Estimated by a model fitted to DFT

orthorhombic MgTi₂O₅(001) covered by cubic Si(111)
functional: surrogate r2SCAN+rVV10
work of separation: 1.7 J/m²

Pd(001) on WO3(−101) (monoclinic tungsten trioxide structure)
functional: surrogate r2SCAN+rVV10
remark: this method failed a lab check: a work of adhesion's change between two substrates
work of separation: 0.7 J/m²

cubic CuBr(110) covered by cubic Sr₃SnO(100)
functional: surrogate r2SCAN+rVV10
remark: this method failed a lab check: work of separation
work of separation: 1.3 J/m²

P63mc InN(10-10) on P42/ncm AuBr(001)
functional: surrogate r2SCAN+rVV10
work of separation: 0.4 J/m²

rhombohedral RbLaO₂(101̄4) covered by hexagonal Zr(101̄0)
functional: surrogate r2SCAN+rVV10
remark: this method failed a lab check: work of separation
work of separation: 1.1 J/m²

orthorhombic Pd₃Te₂(110) covered by hexagonal Be(0001)
functional: surrogate r2SCAN+rVV10
work of separation: 2.4 J/m²

cubic BaO(100) covered by tetragonal Ba₂HfS₄(001)
functional: surrogate r2SCAN+rVV10
work of separation: 0.5 J/m²

tetragonal Ga₂AsP(001) [zincblende (100)] covered by monoclinic ZnAs₂(100)
functional: surrogate r2SCAN+rVV10
work of separation: 1 J/m²

tetragonal V₈N(100) covered by 3C-Ag(100)
functional: surrogate r2SCAN+rVV10
work of separation: 3.2 J/m²

anti-K2NiF4-type Ca₄P₂O(001) covered by tetragonal Ti₅Se₄(100)
functional: surrogate r2SCAN+rVV10
remark: this method failed a lab check: work of separation
work of separation: 0.4 J/m²

I41/a BaMoO4(101) on R-3m KPrO2(0001)
functional: surrogate r2SCAN+rVV10
work of separation: 0.7 J/m²

tetragonal Mo₂N(101) covered by antifluorite Rh₂P(100)
functional: surrogate r2SCAN+rVV10
work of separation: 5.3 J/m²